ML estimates for possibly hypothetical materials (not calculations)

With ML-r²SCAN, we obtain for CuPtSc (P4/nmm, tetragonal) a lightness (L*) of 74.9.
With ML-r²SCAN, we obtain for BaMg₅Si₂ (Immm, orthorhombic) a lightness (L*) of 79.1.
Calculations on Ta2Mn8IrRh (Fm-3) with ML-r²SCAN yield a lightness (L*) of 81.3.
Calculations on Ge₄NiSr₂Zn₃ (P4̄m2, tetragonal) with ML-r²SCAN yield a lightness (L*) of 74.0.
Calculations on Al₁₀CuNb₂Pd₁₂Rh (P4/mmm, tetragonal) with ML-r²SCAN yield a lightness (L*) of 78.3.
Calculations on Sr4Mg3In4Ag8Au (Pm) with ML-r²SCAN yield a lightness (L*) of 86.2.
With ML-r²SCAN, we obtain for Co₃Cu₃Ge₂ (Pmmm, orthorhombic) a lightness (L*) of 79.3.
With ML-r²SCAN, we obtain for Sc3NiGa3Mg2 (P-62m) a lightness (L*) of 78.2.
Calculations on CaAcSe2 (I41/amd) with ML-r2SCAN+rVV10 yield a lightness (L*) of 34.8.
With ML-r²SCAN, we obtain for Hf₂MnMo₃ (Cmmm, orthorhombic) a lightness (L*) of 78.7.
With ML-r²SCAN, we obtain for Fe₄GePd₃ (R3̄m, rhombohedral) a lightness (L*) of 79.8.
Calculations on Co₄In₄Sr₃ (I4̄3m, cubic) with ML-r²SCAN yield a lightness (L*) of 77.5.